Task: estimate the ML-r2SCAN result for a (001) slab of scandium hafnium nitride (ScHf2N3) (P4/nmm).
Answer: WF 1.8 eV

Q: What does ML-r2SCAN and HSE06 give for cadmium metaarsenate (P-31m)?
A: The high-frequency relative permittivity is 3.6.